These calculated values have been blurred a little, so none is exact

We ran approximate HSE06 on a complex of C occupying one O site and F substituting for O at nearest-neighbour separation in α-Al2O3 (R-3c) (remark: C_O–F_O(+5) may not be converged; the host may rearrange around C_O–F_O(+5); C_O(+4) may not be converged) and found that its binding energy of the +5 complex is -1.35 eV.